Machine-learning estimates, not calculations

{"compound": "wurtzite ZnO", "space_group": "P63mc", "system": "one Sn atom in place of a host Zn atom and the Ge-on-Zn substitution side by side", "method": "ML-estimated HSE06", "pair binding energy at total charge +4 [eV]": -1.65}